Learned estimates of DFT results for possibly hypothetical materials (not calculations)

ML-r2SCAN+rVV10 run on Sr6PdC (space group I422) finished: rms electron group velocity at EF = 3.1 ×10⁵ m/s
ML-r2SCAN meta-GGA run on ScInAl2 (space group P4/mmm) finished: rms electron group velocity at EF = 8 ×10⁵ m/s
ML-r2SCAN meta-GGA run on Sr2RhPt3Ge4 (space group P-4m2) finished: rms electron group velocity at EF = 5.5 ×10⁵ m/s
ML-r2SCAN meta-GGA run on ErSc6Ni5Os2Rh (space group P4/mmm) finished: rms electron group velocity at EF = 4.8 ×10⁵ m/s
ML-r2SCAN meta-GGA run on K9Rb6Cr5O15 (space group P63/m) finished: rms electron group velocity at EF = 0.9 ×10⁵ m/s
ML-r2SCAN meta-GGA run on LaMnTe (space group F-43m) finished: rms electron group velocity at EF = 2.5 ×10⁵ m/s
ML-r2SCAN meta-GGA run on Co2RhIr9 (space group P222_1) finished: rms electron group velocity at EF = 3.0 ×10⁵ m/s
ML-r2SCAN meta-GGA run on Y2Pd3ZnSn4 (space group P-4m2) finished: rms electron group velocity at EF = 7.2 ×10⁵ m/s
ML-r2SCAN meta-GGA run on Mg2IrAl (space group F-43m) finished: rms electron group velocity at EF = 8 ×10⁵ m/s
ML-r2SCAN meta-GGA run on CaLa4Ce3Pd8 (space group Amm2) finished: rms electron group velocity at EF = 3.1 ×10⁵ m/s
ML-r2SCAN meta-GGA run on Ag4RhAu2Zn (space group R-3m) finished: rms electron group velocity at EF = 8 ×10⁵ m/s
ML-r2SCAN meta-GGA run on LuPdGe (space group Imm2) finished: rms electron group velocity at EF = 4.7 ×10⁵ m/s
ML-r2SCAN meta-GGA run on Mg3Ta2GaAu12 (space group P6_3/m) finished: rms electron group velocity at EF = 4.7 ×10⁵ m/s
ML-r2SCAN meta-GGA run on NiAu4 (space group R-3m) finished: rms electron group velocity at EF = 7.6 ×10⁵ m/s
ML-r2SCAN meta-GGA run on CdAu2Ge4 (space group C2/m) finished: rms electron group velocity at EF = 9 ×10⁵ m/s
ML-r2SCAN meta-GGA run on TcSi3Ni4 (space group Pmmm) finished: rms electron group velocity at EF = 4.0 ×10⁵ m/s
ML-r2SCAN meta-GGA run on SrCaTh2S4 (space group P2/m) finished: rms electron group velocity at EF = 5.8 ×10⁵ m/s
ML-r2SCAN meta-GGA run on Ti4Ge3Cu2 (space group C2/m) finished: rms electron group velocity at EF = 2.4 ×10⁵ m/s
ML-r2SCAN meta-GGA run on Co3Cu5Be2 (space group P4/mmm) finished: rms electron group velocity at EF = 4.9 ×10⁵ m/s
ML-r2SCAN meta-GGA run on Ti5RuPt21O49 (space group Imm2) finished: rms electron group velocity at EF = 1.7 ×10⁵ m/s
ML-r2SCAN meta-GGA run on TiFe7CoAu7 (space group I4/mmm) finished: rms electron group velocity at EF = 4.6 ×10⁵ m/s
ML-r2SCAN meta-GGA run on La4PtS3 (space group Cmmm) finished: rms electron group velocity at EF = 3.3 ×10⁵ m/s
ML-r2SCAN+U run on MgNiIrO4 (space group Imma) finished: rms electron group velocity at EF = 1.3 ×10⁵ m/s
ML-r2SCAN meta-GGA run on Al12Cu14NiRh (space group R-3m) finished: rms electron group velocity at EF = 8 ×10⁵ m/s
ML-r2SCAN+rVV10 run on Nb2NiTe6 (space group C2/m) finished: rms electron group velocity at EF = 3.7 ×10⁵ m/s
ML-r2SCAN meta-GGA run on Fe3PdC (space group Cmcm) finished: rms electron group velocity at EF = 3.1 ×10⁵ m/s
ML-r2SCAN meta-GGA run on SrY2MgAg4 (space group R-3m) finished: rms electron group velocity at EF = 4.2 ×10⁵ m/s
ML-r2SCAN+rVV10 run on NdAmPo6 (space group Amm2) finished: rms electron group velocity at EF = 7.5 ×10⁵ m/s
ML-r2SCAN meta-GGA run on Sc19Si2N19 (space group I4/mmm) finished: rms electron group velocity at EF = 6.3 ×10⁵ m/s
ML-r2SCAN meta-GGA run on La2RhPdZn (space group Imm2) finished: rms electron group velocity at EF = 3.9 ×10⁵ m/s
ML-r2SCAN meta-GGA run on Er6Ag12Sn7Au8 (space group C2/m) finished: rms electron group velocity at EF = 5.6 ×10⁵ m/s
ML-r2SCAN meta-GGA run on Ni4AlGe (space group Pmc2_1) finished: rms electron group velocity at EF = 3.2 ×10⁵ m/s